Properties predicted by machine learning for materials that may not exist (not calculations):

ML-r²SCAN+rVV10 gives Cu(001) in contact with B-ended AlB2(0001) (remark: this method failed a lab check) a W_sep of 3.43 J/m^2.
ML-r²SCAN+rVV10 gives CoAl(110) on VB(111) (CrB structure) (remark: this method failed a lab check) a W_sep of 4.37 J/m^2.
ML-r²SCAN+rVV10 gives Ag(001) on Ga2O3(100) (β-gallia structure) (remark: this method failed a lab check) a W_sep of 0.70 J/m^2.
ML-r²SCAN+rVV10 predicts that Cd(0001) in contact with Ta2Si(112) (remark: this method failed a lab check) has a W_sep of 2.15 J/m^2.
ML-r²SCAN+rVV10 gives Cu(111) in contact with TiC(110) (remark: this method failed a lab check) a W_sep of 3.64 J/m^2.
ML-r²SCAN+rVV10 predicts that CuZn(110) in contact with WO3(−101) (remark: this method failed a lab check) has a W_sep of 0.63 J/m^2.
ML-r²SCAN+rVV10 predicts that NiAl(110) in contact with Ti-ended Ti5Si3(0001) (remark: this method failed a lab check) has a W_sep of 2.99 J/m^2.
ML-r²SCAN+rVV10 gives Bi(0001) on InTaO4(−111) (wolframite structure) (remark: this method failed a lab check) a W_sep of 0.40 J/m^2.
ML-r²SCAN+rVV10 predicts that Al(111) in contact with La2SiO5(100) (remark: this method failed a lab check) has a W_sep of 0.99 J/m^2.
ML-r²SCAN+rVV10 predicts that Cu(001) in contact with ThO2(110) (remark: this method failed a lab check) has a W_sep of 1.06 J/m^2.
ML-r²SCAN+rVV10 predicts that Cr(110) in contact with HfSiO4(100) (remark: this method failed a lab check) has a W_sep of 1.45 J/m^2.
ML-r²SCAN+rVV10 predicts that Pt3Sn(111) on TaN(10−10) (tungsten carbide structure) (remark: this method failed a lab check) has a W_sep of 1.86 J/m^2.
ML-r²SCAN+rVV10 predicts that NiAl(110) on LiTaO3(10−10) (lithium niobate structure) (remark: this method failed a lab check) has a W_sep of 1.04 J/m^2.
ML-r²SCAN+rVV10 gives Sr(111) on AlN(11−20) (wurtzite structure) (remark: this method failed a lab check) a W_sep of 1.20 J/m^2.
ML-r²SCAN+rVV10 predicts that La(111) in contact with Sc2Si2O7(110) (remark: this method failed a lab check) has a W_sep of 1.29 J/m^2.
ML-r²SCAN+rVV10 predicts that Ir(111) in contact with VSi-ended V3Si(001) (remark: this method failed a lab check) has a W_sep of 5.37 J/m^2.